We used a machine-learned model to estimate what the named method would give for every value below; these are not calculations or measurements. Some random noise has been added.

Here the relaxed work of separation (cost per unit area of detaching the film, with the impurity on the more favourable face) for AgMg(110)/fluorite-type CoSi₂(111) with 6.6e14 P atoms per square centimetre between film and substrate (remark: this method has passed no lab check, and failed one on pairs that react) is given by ML-predicted r²SCAN+rVV10 as 1.9 J/m².
Evaluating the energy of segregation (dopant at the optimal interface site minus dopant in the semiconductor) for the CoSi₂/Ge(110) heterointerface hosting substitutional Al on the Ge site (remark: an idealized interface) with ML-predicted r²SCAN gives -0.9 eV.
[ML-predicted r²SCAN] The interfacial dopant segregation energy for substitutional P on the Si site at the interface of Si(001) with an overlayer of NiAs₂ (remark: an idealized interface) is -0.9 eV.
In ML-predicted HSE, the binding energy (positive if they attract) (between neutral defects) associated with the Mn_{i}–Br_{Si} pair in diamond cubic Si (Fd-3m, #227) is 1.33 eV.
The table lists the ML-predicted r²SCAN relaxed work of separation (impurity left on the energetically preferred surface) for In(101) on rock salt-type VC(110) with 2.8 B atoms per square nanometre trapped beneath the film (remark: not checked against measurements) as 1.0 J/m².
In the ML-predicted HSE description of the vacancy–Ni complex (V_O–Ni_Si) in zircon-type HfSiO4, the binding energy (positive if they attract) (between neutral defects) is 5.66 eV.
Property: work of separation after relaxation; system: the Bi(0001)/MnP-type NiSi(011) stack with 3/4 ML of F between the layers (remark: this method has passed no lab check, and failed one on pairs that react); ML-predicted r²SCAN+rVV10 value: about 0.36 J/m².
If ML-predicted r²SCAN is used for Al(001) in contact with ZrO₂(100) (polar orthorhombic hafnia type) across an interface containing Si impurities at 1.1e15 cm⁻² (remark: not checked against measurements), the resulting impurity-modified work of separation is about 0.81 J/m².
Going by ML-predicted r²SCAN, the work of separation for the interface between Mg(0001) and W-terminated CuAl2-type W₂B(001) containing 9.2 atoms of F per square nanometre (remark: not checked against measurements) should be 2.1 J/m².
The ML-predicted r²SCAN interfacial segregation energy (energy at the preferred interface site, taking the semiconductor interior as zero) for an extra Cu atom between lattice sites at the interface of amorphous HfO₂ on Si(001) (remark: an idealized interface; a learned potential made the glass) is -0.1 eV.
The table lists the ML-predicted r²SCAN relaxed work of separation for the Ce(001)/anti-CdI2-type Ta₂C(01-12) stack with 5.3e14 atoms/cm² of S between the layers (remark: not checked against measurements) as 2.4 J/m².
Question: For Si containing Zr at an interstitial site attached to a vacancy with four Sb on neighbouring lattice sites, what is the capture energy (drop in energy on adding one neutral interstitial to the neutral cluster) in ML-predicted HSE? Answer: 1.6 eV.
The predicted interfacial work of separation (both surfaces relaxed, impurity retained by the one that binds it more strongly) for the interface between W(110) and MnP-type PtSi(111) containing S impurities at 4.5e14 cm⁻² (remark: this method has passed no lab check, and failed one on pairs that react), using ML-predicted r²SCAN+rVV10, is 1.4 J/m².
If ML-predicted HSE is used for Ga on Ge's site next to interstitial Pt in zinc-blende SiGe (F-43m, an ordered alloy), the resulting Eb (neutral defects, energy cost of separating the pair) is 1.5 eV.
ML-predicted r²SCAN predicts the bulk-to-interface segregation energy for one Ni atom in an interstitial position sitting between the Er₅Si₃ film and the Si(111) surface (remark: an idealized interface) to be -1.9 eV.
In the ML-predicted HSE description of a pair made of a silver interstitial defect and an oxygen monovacancy in sinoite (Si₂N₂O), the association energy (positive = bound) for neutral pair from neutral constituents is 2.90 eV.
The ML-predicted r²SCAN data give the best-site segregation energy for one As atom in place of a host Si atom at the buried interface of amorphous Hf₀.₇Al₀.₃O₁.₅₉N₀.₁₈-covered SiGe(001) (remark: an idealized interface; a learned potential made the glass) as -0.39 eV.
The short answer is that the ML-predicted r²SCAN dopant segregation energy for an interstitial Ru atom at the SiGe(001) face beneath a layer of ZrSi₂ (remark: an idealized interface) is -3.5 eV.
